According to ML-r2SCAN shifted to the HSE06 gap, orthorhombic K2BeAu4S4 (space group No. 72) has an efficiency of an ideal solar cell 0.5 μm thick by direct absorption of 4.4 %.
At the ML-r²SCAN level, orthorhombic Mg2CoIn (space group No. 44) shows a bulk over shear modulus of 1.64.
According to ML-r²SCAN, Ti4AuZnN2 (space group P-6m2) has an absorption of a small sphere in water (400 to 700 nm) of 16.0 μm²/μm³.
According to ML-r²SCAN, monoclinic FeMn4S8 (space group No. 12) has a size of the spin polarisation at Fermi level of 94.1 %.
At the ML-r²SCAN level, rhombohedral MnNi4Al3 (space group No. 166) shows a largest spin moment within a sphere of 3.77 μB.
According to ML-HSE06, Ba2TiTe4 (space group P21/m) has a reflectance below the gap of 0.192.
At the ML-r2SCAN+rVV10 level, triclinic Mn20H18I4N4O2 (space group No. 2) shows a cohesive energy of 3.43 eV/atom.
According to ML-r2SCAN+rVV10, triclinic P7H16C26I2F7 (space group No. 2) has a formation energy with spin-orbit coupling of -0.27 eV/atom.